According to ML-r²SCAN+rVV10, triclinic C16H11F3P2O3 in P-1, #2 has a hole effective mass of 11 m_e.
According to ML-r²SCAN+U, orthorhombic UWO5 in P2221, #17 has a hole effective mass of 2.8 m_e.